To the reader: each result here is what a machine-learned model estimates the named functional would give, not a calculation or measurement. Some random noise has been added.

Evaluating the defect binding energy (pair and separate parts all uncharged, positive means bound) for the nearest-neighbour configuration of a single S atom replacing O and Co at a site normally held by Hf in HfZrO4 with ML-predicted HSE06 gives 1.9 eV.
Within the ML-predicted HSE06 approximation, the pair dissociation energy (energy needed to split the neutral pair into isolated neutral defects) for one Bi atom in place of a host O atom and interstitial Mo on neighbouring sites in La2O3 takes the value 3.9 eV.
Within ML-predicted HSE06, the defect-pair binding energy for one Ni atom in place of a host Ga atom in the first coordination shell of Te substituting for As in In0.5Ga0.5As, with In and Ga in alternate (001) planes (the real alloy is mostly random) (remark: all defects neutral) comes to 0.6 eV.
Method: ML-predicted HSE06; property: complex binding energy (sum of the two neutral formation energies minus that of the neutral pair); structure: the nearest-neighbour pair of substitutional Pd on the Ga site and substitutional Mn on the Ga site in GaSb; value: about 0.42 eV.
Here the neutral-pair binding energy (positive when the pair is more stable than its separate neutral parts) for interstitial vanadium directly beside interstitial Fe in wurtzite AlN is given by ML-predicted HSE06 as 1.18 eV.
Property: pair binding energy; system: a single Sb atom replacing Se next to one Pd atom adsorbed on the sheet in monolayer MoSe2 (remark: all defects neutral); ML-predicted HSE06 value: about 1.84 eV.
If you need the pairwise binding energy for a complex of the W interstitial and a single Ba atom replacing B at nearest-neighbour separation in BN (P63/mmc) (remark: all defects neutral), ML-predicted HSE06 gives 5.5 eV.
The short answer is that the ML-predicted HSE06 binding energy (neutral pair relative to its separate neutral parts, positive if bound) for monolayer WSe2 containing P at a site normally held by Se and P at a site normally held by W as nearest neighbours is 1.10 eV.
The entry for vanadium substituting for Hf and an extra Pd atom between lattice sites in adjacent positions in the polar orthorhombic HfO2 lattice (remark: all defects neutral) records the ML-predicted HSE06 defect-defect binding energy as 2.2 eV.
With exchange and correlation described by ML-predicted HSE06, the pair binding strength (energy by which the neutral pair lies below its separate neutral constituents) for Ni at an interstitial site and Bi substituting for As in adjacent positions in the zinc-blende BAs lattice is 0.31 eV.
The ML-predicted HSE06 result for the pair dissociation energy (energy needed to split the neutral pair into isolated neutral defects) of Ru at an interstitial site and the Mo_i defect on neighbouring sites in zinc-blende ZnSe is 2.11 eV.
Density functional theory with ML-predicted HSE06 puts the defect binding energy (pair and separate parts all uncharged, positive means bound) for a defect pair in TiO2 (I41/amd) with the S interstitial next to the Co_i defect at 2.3 eV.
